Properties predicted by machine learning for materials that may not exist.

* non-crystalline (Nb$_2$O$_5$)$_{0.639}$(HfO$_2$)$_{0.246}$(TiO$_2$)$_{0.115}$: ML-r²SCAN+rVV10 (remark: a learned potential made the glass) Young's modulus 77 GPa
* non-crystalline Ge$_{16}$As$_{30}$Sb$_{20}$Te$_{34}$: ML-r²SCAN+rVV10 (remark: a learned potential made the glass) Young's modulus 26.3 GPa
* non-crystalline Ga$_{17}$Te$_{25}$Se$_{58}$: ML-r²SCAN+rVV10 (remark: a learned potential made the glass) Young's modulus 20.5 GPa
* non-crystalline 63.8Nb$_2$O$_5$·26.7La$_2$O$_3$·9.5CaO: ML-r²SCAN+rVV10 (remark: a learned potential made the glass) Young's modulus 73 GPa
* amorphous Sb27Ge12S61: ML-r²SCAN+rVV10 (remark: a learned potential made the glass) Young's modulus 18.0 GPa
* amorphous Ta42Al30Co11Mo17: ML-r²SCAN (remark: a learned potential made the glass; the modulus is about 15% above a fully relaxed glass's) Young's modulus 160 GPa
* non-crystalline 67.4SiO$_2$·14.7BaO·12.6ZrO$_2$·5.3Al$_2$O$_3$: ML-r²SCAN+rVV10 (remark: a learned potential made the glass) Young's modulus 65 GPa
* amorphous Sn68In23Zr9 oxide: ML-r²SCAN+rVV10 (remark: a learned potential made the glass) Young's modulus 125 GPa
* a-Ni$_{61}$Al$_{39}$: ML-r²SCAN (remark: a learned potential made the glass; the modulus is about 15% above a fully relaxed glass's) Young's modulus 129 GPa
* amorphous Al38Ca36Si26 oxide: ML-r²SCAN+rVV10 (remark: a learned potential made the glass) Young's modulus 85 GPa
* non-crystalline Cr$_{68}$Zr$_{18}$N$_{14}$ (2.227 g/cm3): ML-r²SCAN+rVV10 (remark: a learned potential made the glass) Young's modulus 128 GPa
* non-crystalline Si$_{80}$C$_{20}$ (at.%, 2.442 g/cm3): ML-r²SCAN+rVV10 (remark: a learned potential made the glass) Young's modulus 144 GPa